Surrogate-model predictions.

Formula, Space group, Method, Fermi-level density of states [per eV per atom]
Pd2Co7Ca3, R-3m, ML-DFT (r2SCAN), 0.596
Cu3Se2Cl2, P2_1/c, ML-DFT (r2SCAN), 0.280
CrWP2, Imm2, ML-DFT (r2SCAN), 0.341
Cu2PtLa4N3HCl, R3m, ML-DFT-PBEsol, 0.316